Estimates for ideal, clean interfaces

* hexagonal Ti2GaC (0001) on top of rhombohedral NiS (02-21): surrogate r²SCAN+rVV10 W_sep 4.49 J/m2
* C2/m Nb2Se(001) on R-3m SrZrN2(10-14): surrogate r²SCAN+rVV10 (remark: this method failed a lab check: work of separation) W_sep 1.44 J/m2
* hexagonal Mg (0001) on top of rhombohedral GaF3 (01-12): surrogate r²SCAN+rVV10 (remark: this method failed a lab check: work of separation) W_sep 1.85 J/m2
* tetragonal Zr3Te (101) on top of hexagonal WS2 (0001): surrogate r²SCAN+rVV10 (remark: this method failed a lab check: work of separation) W_sep 1.04 J/m2
* orthorhombic LaYO3 (110) on top of orthorhombic OsP2 (001): surrogate r²SCAN+rVV10 W_sep 1.6 J/m2
* spinel MgIn2S4 (100) on top of cubic CuBr (100): surrogate r²SCAN+rVV10 W_sep 1.18 J/m2
* Im-3m K(110) on P21/c Sr2B2O5(101): surrogate r²SCAN+rVV10 (remark: this method failed a lab check: work of separation) W_sep 0.54 J/m2
* tetragonal Ta2Se (001) on top of monoclinic Y2Si2O7 (110): surrogate r²SCAN+rVV10 (remark: this method failed a lab check: work of separation) W_sep 0.43 J/m2
* tetragonal Ta5Ge3 (110) on top of bcc Nb (100): surrogate r²SCAN+rVV10 W_sep 4.24 J/m2
* orthorhombic GeS (001) on top of cubic ScAuSn (110): surrogate r²SCAN+rVV10 W_sep 1.16 J/m2
* Cmcm ScGe(010) on Pm-3m TmIn3(110): surrogate r²SCAN+rVV10 W_sep 1.61 J/m2
* trigonal Ti2O (0001) on top of hexagonal Pt2B (0001): surrogate r²SCAN+rVV10 W_sep 6.01 J/m2
* tetragonal Pd4S (110) on top of B2 VTc (111): surrogate r²SCAN+rVV10 W_sep 4.54 J/m2
* Cmce LaOS(110) on Fm-3m YN(100): surrogate r²SCAN+rVV10 W_sep 0.88 J/m2
* Pbca HfO2(001) on Fm-3m KI(100): surrogate r²SCAN+rVV10 W_sep 0.46 J/m2
* Al (001)/scheelite-type HfGeO4 (001) interface: surrogate r²SCAN+rVV10 (remark: this method failed a lab check: a work of adhesion's change between two substrates) W_sep 1.53 J/m2
* rhombohedral Ba2NF (0001) on top of orthorhombic Sr2PdO3 (001): surrogate r²SCAN+rVV10 W_sep 0.63 J/m2
* Pm-3m FeNi3(111) on P42/nmc ZrO2(001): surrogate r²SCAN+rVV10 (remark: this method failed a lab check: work of separation) W_sep 1.65 J/m2
* Pm-3m YbIn(110) on R-3m Bi2Te2S(0001): surrogate r²SCAN+rVV10 (remark: this method failed a lab check: work of separation) W_sep 0.93 J/m2
* I4/mmm NbPd3(101) on Fm-3m K2O(111): surrogate r²SCAN+rVV10 (remark: this method failed a lab check: work of separation) W_sep 1.25 J/m2
* rhombohedral KErTe2 (10-14) on top of orthorhombic SrSi6N8 (100): surrogate r²SCAN+rVV10 W_sep 1.31 J/m2
* K (110)/wurtzite-type BeO (10−10) interface: surrogate r²SCAN+rVV10 (remark: this method failed a lab check: a work of adhesion's change between two substrates) W_sep 0.41 J/m2
* hexagonal MnBi (10-10) on top of CsCl-type YbIn (110): surrogate r²SCAN+rVV10 W_sep 1.28 J/m2
* β-Mn-type Mo3Al2C (100) on top of tetragonal SrWO4 (101): surrogate r²SCAN+rVV10 (remark: this method failed a lab check: work of separation) W_sep 0.95 J/m2